Neural-network predictions for materials that may not exist:

Calculations on CoMn4Mg3Si4O20 (P-1, #2) with ML-r2SCAN+U yield a volume of 10.24 Å³ per atom.
Calculations on Zn2V4SrBaO14 (P2_1/c, #14) with ML-r²SCAN yield a volume of 13.7 Å³ per atom.
Calculations on AlLaS3 (C2, #5) with ML-HSEsol yield a volume of 23.0 Å³ per atom.
With ML-r2SCAN+rVV10, we obtain for InLiYS4 (P3m1, #156) a volume of 22.4 Å³ per atom.
Calculations on Bi2P2S6 (Pc, #7) with ML-r2SCAN+rVV10 yield a volume of 23.9 Å³ per atom.
With ML-r²SCAN, we obtain for Sn3Rh4ScBa2 (P-4m2, #115) a volume of 23.2 Å³ per atom.
Calculations on PbGe9O20 (P2/m) with ML-r2SCAN+rVV10 yield a volume of 9.76 Å³ per atom.
With ML-r2SCAN+U, we obtain for Ga3MoO6 (R-3) a volume of 10.5 Å³ per atom.